ML-r²SCAN+rVV10 gives BiOsTe<sub>4</sub> in bilayer form (remark: this method failed a lab check) an energy per unit area required to separate the layers of 0.481 J/m^2.